Approximate values: calculated results with some random noise added.

For reference, the approximate r²SCAN ΔE_seg (GaAs bulk → interface) for Mg in place of Al or Ga at the interface of Al0.25Ga0.75As on GaAs(001) (1.56×10¹⁴ per cm²) is about 0.03 eV.
System: Al- or Ga-site Mg at the Al₀.₅Ga₀.₅As-on-GaAs(001) interface (areal density 1.56 × 10¹⁴ cm⁻²); functional: approximate HSE06; ΔE_seg (GaAs bulk → interface): about 0.0 eV.
With exchange and correlation described by approximate r²SCAN, the ΔE_seg (InP bulk → interface) for Cd in place of Ga or In at the interface of In0.5Ga0.5As on InP(001) (1.43×10¹⁴ per cm²) is about -0.18 eV.
Note that the approximate HSE06 ΔE_seg (In₀.₅Ga₀.₅P bulk → interface) for the In₀.₅Ga₀.₅P/GaAs(001) heterojunction with an interfacial F interstitial (areal density 1.56 × 10¹⁴ cm⁻²) is about -0.26 eV.
For the ΔE_seg (Si₀.₅Ge₀.₅ bulk → interface) for an interfacial Sb_Ge or Sb_Si defect in the Si₀.₅Ge₀.₅/Si(001) heterostructure (areal density 0.84 × 10¹⁴ cm⁻²) (remark: the alloy is an ordered stand-in), the approximate r²SCAN value is about -0.1 eV.
Approximate r²SCAN | As- or P-site Sb at the In₀.₅Ga₀.₅As-on-InP(001) interface (areal density 0.72 × 10¹⁴ cm⁻²) | ΔE_seg (In₀.₅Ga₀.₅As bulk → interface) | about 0.1 eV
[approximate HSE06] The ΔE_seg (Si₀.₇₅Ge₀.₂₅ bulk → interface) for Cu as an interstitial at the interface of Si on Si0.75Ge0.25(001) (1.66×10¹⁴ per cm²) (remark: the alloy is an ordered stand-in) is about -0.01 eV.
